# Predictions of a model fitted to DFT for known or invented materials (not simulated directly)

Calculations on Fr<sub>6</sub>Cs<sub>4</sub>Mg<sub>5</sub>Te<sub>6</sub>Se<sub>4</sub> [No. 17] with ML-r2SCAN+rVV10 yield an estimated band gap of 2.1 eV.
With ML-r²SCAN, we obtain for the interchange of one Fe atom and one Ta atom in CaFeTaO<sub>5</sub> [No. 15] (charge: 0) an energy to exchange two nearby atoms of 1.5 eV.
With ML-r²SCAN, we obtain for BaNa<sub>6</sub>N<sub>9</sub> [No. 162] an estimated band gap of 0.0 eV.
Calculations on amorphous 27.8In<sub>2</sub>O<sub>3</sub>·45.8SnO<sub>2</sub>·11.1B<sub>2</sub>O<sub>3</sub>·15.3HfO<sub>2</sub> with ML-r²SCAN (remark: a learned potential made the glass) yield a static dielectric constant of 15.
With ML-r2SCAN+rVV10 with HSE06 band edges, we obtain for a Pm-3m PrCd(110) contact to Ia-3 Gd<sub>2</sub>O<sub>3</sub>(110), coincidence cell 2 (remark: this method failed a lab check; 4f levels left out) an electron barrier of 1.0 eV.
With ML-r²SCAN, we obtain for BaB2As6 [Cmce] an electronic permittivity by r2SCAN of 10.
Calculations on the TiCrF6 (0 3 2) surface [#2] (from the bulk band edges) with ML-r2SCAN+U yield an ionization potential of 6.3 eV.
With ML-r2SCAN+rVV10 with HSE06 band edges, we obtain for an I4/mmm K<sub>2</sub>HgO<sub>2</sub>(110)/C2/m MgMoO<sub>4</sub>(010) stack a valence offset (film less substrate) of 1.5 eV.
With ML-r²SCAN, we obtain for ZrVSi on 6H-SiC(000-1) an interface energy of 1.8 J/m².
Calculations on a neutral magnesium vacancy defect in AgMg<sub>2</sub>PS<sub>4</sub> [No. 31] (μ_Mg at the Mg-rich limit) with ML-r²SCAN yield a defect formation energy of 5.0 eV.
With ML-r2SCAN and r2SCAN+rVV10, we obtain for MgHg3O4 [P213] a static permittivity of 12.
Calculations on As vacancy in MgSnAs2 [I-42d] with ML-HSE06 (remark: further charges may be stable) yield a transition level above valence band (0/-1) of 0.8 eV.
Calculations on Na<sub>2</sub>BC<sub>9</sub> [No. 38] with ML-r²SCAN yield a bulk modulus of 121 GPa.
With ML-r2SCAN+rVV10 with HSE06 band edges, we obtain for a Pm-3m RuAl(111) contact to Pnma CaH<sub>2</sub>(100) (remark: this method failed a lab check) an electron barrier of 1.4 eV.
With ML-HSE06, we obtain for the (010) surface of Cd3Cr4(PO4)6 [P-1] (from the bulk band edges) an ionization potential of 7.5 eV.
With ML-RPBE, we obtain for the (102) BaIrZn<sub>2</sub>Sn surface [No. 123] an adsorption energy of C by RPBE of 2.8 eV.
Calculations on ordered Ba0.5Ca0.5O [Pnma, #62] with ML-r²SCAN yield a hole mass of 2.3 m_e.
Calculations on K2PdH2F8 [C2/m] with ML-r²SCAN yield an energy of formation of -2.1 eV per atom.
With ML-r²SCAN, we obtain for a neutral nitrogen vacancy defect in CdFeN [No. 131] (μ_N at the N-rich limit) a defect formation energy of 1.2 eV.
With ML-r2SCAN with HSE06 band edges, we obtain for WC on AlGaN<sub>2</sub>(0001) (remark: this method failed a lab check) an electron barrier of 1.8 eV.
Calculations on Bi3HoS6 [P63/mmc] (at 300 K) with ML-r2SCAN+rVV10 yield an isotopically pure lattice thermal conductivity of 1.9 W/(m K).
Calculations on Li<sub>3</sub>VO<sub>4</sub> [No. 218] with ML-r²SCAN yield an energy of formation of -2.5 eV per atom.
With ML-r2SCAN+rVV10, we obtain for bilayer Co3SePd7 (remark: this method failed a lab check) a work of separation of 0.45 J/m².
Calculations on the (101) SrPdGa<sub>6</sub> surface [No. 123] with ML-r²SCAN yield a surface energy of 1.0 J/m².